Estimates for ideal, clean interfaces

{"compound": "Fm-3m TiN(100) on P-6m2 MoC(10-10)", "method": "estimated r2SCAN+rVV10", "interface separation energy [J/m2]": 2.2}